Q: What does ML-r2SCAN with HSE06 band edges give for a nickel dopant on a magnesium site in BaMgF4 in No. 36 (remark: further charges may be stable)?
A: The ε(0/−) − Ev is 7.26 eV.

Task: estimate the ML-r2SCAN+rVV10 result for Li6Lu2In6Se4S11 in No. 5.
Answer: r2SCAN-BTE orientationally averaged lattice thermal conductivity at 300 K in the isotopically pure limit 3.16 W/mK

Task: estimate the ML-r2SCAN result for an amorphous SiO2/HfO2 stack with an oxide layer whose cations are 75% lutetium and 25% cerium (remark: a learned potential made the glass; this method failed a lab check; the HfO2 is largely crystalline).
Answer: Vth shift -0.321 V

Task: estimate the ML-HSE06 on a learned potential's paths result for interstitial aluminum diffusion in ordered In0.25Al0.75As in No. 215 (ion charge: 3, path: the easiest).
Answer: migration barrier Em 1.42 eV

Task: estimate the ML-r2SCAN result for Hf10Ge3Bi3 in No. 189.
Answer: predicted energy gap 0.00 eV

Task: estimate the ML model of a dielectric-dependent hybrid+SOC result for the β-Al0.5In0.25Ga1.25O3/β-In0.25Al0.75GaO3 heterojunction, coherently strained to (010)-oriented β-Ga2O3 (remark: this method failed a lab check).
Answer: VBO (β-Al0.5In0.25Ga1.25O3 relative to β-Al0.75In0.25GaO3) 0.08 eV

Q: What does ML-r2SCAN give for KVSiO4 in No. 1?
A: The K0 is 58 GPa.

Task: estimate the ML-r2SCAN result for Ba2ErSbO6 in P21/c (remark: without LO-TO splitting).
Answer: highest phonon wavenumber at q = 0 (without LO–TO splitting) 765 1/cm